Surrogate-model predictions

1. C2/m NbTe2(10-1) deposited on P4_2/mnm ZnF2(110): ML-r²SCAN+rVV10 (remark: this method failed a lab check: work of separation) interfacial work of separation 0.3 J/m²
2. I4/mmm In(001) deposited on Fd-3m LaPt2(111): ML-r²SCAN+rVV10 interfacial work of separation 2.3 J/m²
3. I4/mcm Mo2B(001) deposited on Cmcm YGe(111): ML-r²SCAN+rVV10 interfacial work of separation 3.5 J/m²
4. Pm-3n V3Ge(111) deposited on Imm2 Cu2SnTe3(010): ML-r²SCAN+rVV10 interfacial work of separation 2.5 J/m²
5. Cmcm CrB(010) on Fd-3m MgAl2O4(100): ML-r²SCAN+rVV10 (remark: this method failed a lab check: work of separation) interfacial work of separation 2.5 J/m²
6. I4/mmm Pt2Si(101) deposited on P6/mmm HfB2(10-11): ML-r²SCAN+rVV10 interfacial work of separation 3.1 J/m²
7. P21/c TaON(100) on P42/nmc HfO2(001): ML-r²SCAN+rVV10 interfacial work of separation 3.2 J/m²
8. P4/mcc NbTe4(100) on I4/mmm MoSi2(101): ML-r²SCAN+rVV10 interfacial work of separation 1.1 J/m²
9. I4/mmm KrF2(112) deposited on P4_2/nmc ZrO2(100): ML-r²SCAN+rVV10 interfacial work of separation 0.8 J/m²
10. Pm-3m TmAu(110) deposited on Fm-3m YSb(100): ML-r²SCAN+rVV10 interfacial work of separation 1.4 J/m²
11. P2/c YTaO4(010) on I222 Ag2BaSnSe4(001): ML-r²SCAN+rVV10 interfacial work of separation 0.6 J/m²
12. P63/mmc Pt2B(0001) on Pm-3m ScAl3(111): ML-r²SCAN+rVV10 interfacial work of separation 4.2 J/m²
13. I4/mmm In(110) deposited on Cmc2_1 Rb2S3(010): ML-r²SCAN+rVV10 (remark: this method failed a lab check: work of separation) interfacial work of separation 0.5 J/m²
14. P21212 Pd7Se4(100) on Cmcm TiSi2(010): ML-r²SCAN+rVV10 interfacial work of separation 3.3 J/m²
15. Pnma Ni3B(010) on P-6m2 WN(0001): ML-r²SCAN+rVV10 interfacial work of separation 6.3 J/m²
16. Cmcm VB(001) deposited on R-3 Pd20Te7(01-12): ML-r²SCAN+rVV10 interfacial work of separation 3.5 J/m²
17. Pm-3m SrTiO3(100) deposited on I-42m Cu2CdSnTe4(001): ML-r²SCAN+rVV10 interfacial work of separation 0.6 J/m²
18. W(110) on top of SnO2(101): ML-r²SCAN+rVV10 (remark: this method failed a lab check: a work of adhesion's change between two substrates) interfacial work of separation 3.8 J/m²
19. P2_1/m Ta2Se3(10-1) deposited on P2/c MgWO4(010): ML-r²SCAN+rVV10 (remark: this method failed a lab check: work of separation) interfacial work of separation 0.4 J/m²
20. Fm-3m Rh(100) on P-6m2 LiPd(10-11): ML-r²SCAN+rVV10 interfacial work of separation 3.6 J/m²
21. Pm-3m YMg(100) deposited on Fd-3m YRh2(111): ML-r²SCAN+rVV10 interfacial work of separation 3.1 J/m²
22. P-31m Ta2N(10-10) deposited on P-6m2 ZrTe(10-11): ML-r²SCAN+rVV10 interfacial work of separation 3.4 J/m²
23. Fm-3m TbAs(100) deposited on Pm-3m Ti3AlC(110): ML-r²SCAN+rVV10 interfacial work of separation 2.5 J/m²
24. P4/nmm PrOCl(001) deposited on F-43m CdS(100): ML-r²SCAN+rVV10 interfacial work of separation 0.6 J/m²
25. Pm-3m Cu3Au(111) on P3121 IrGe4(0001): ML-r²SCAN+rVV10 interfacial work of separation 2.4 J/m²
26. Fm-3m Co2FeAl(110) on Im-3m Li(110): ML-r²SCAN+rVV10 interfacial work of separation 2 J/m²
27. La(111) on top of Ta-terminated Ta2N(0001): ML-r²SCAN+rVV10 (remark: this method has passed no lab check, and failed one on pairs that react) interfacial work of separation 3.2 J/m²
28. P6_3/mmc Mg(0001) deposited on P6_422 TaSi2(10-10): ML-r²SCAN+rVV10 interfacial work of separation 2 J/m²
29. Fm-3m Ir(111) deposited on I-42d SiO2(110): ML-r²SCAN+rVV10 (remark: this method failed a lab check: work of separation) interfacial work of separation 1.8 J/m²
30. R-3m RbTmO2(10-14) deposited on Pm-3m CsBr(110): ML-r²SCAN+rVV10 interfacial work of separation 0.4 J/m²
31. Fm-3m TbAs(100) deposited on I2_13 Hg3S2Cl2(100): ML-r²SCAN+rVV10 (remark: this method failed a lab check: work of separation) interfacial work of separation 1 J/m²
32. Pbam Y4C5(110) on Fm-3m Rh(100): ML-r²SCAN+rVV10 interfacial work of separation 3.7 J/m²